* amorphous Al52La48 oxide: ML-r2SCAN+rVV10 (remark: a learned potential made the glass) elastic modulus 95 GPa
* amorphous Al₀.₄₃Zn₀.₃₁Ti₀.₂₆O₁.₄₈: ML-r2SCAN+rVV10 (remark: a learned potential made the glass) elastic modulus 121 GPa
* amorphous Se₀.₄₆In₀.₃₉Ga₀.₁₅: ML-r2SCAN+rVV10 (remark: a learned potential made the glass) elastic modulus 39.7 GPa
* amorphous Ge₀.₂₉Ta₀.₂₆Si₀.₂₅Ti₀.₂O₂.₁₃: ML-r2SCAN+rVV10 (remark: a learned potential made the glass) elastic modulus 68 GPa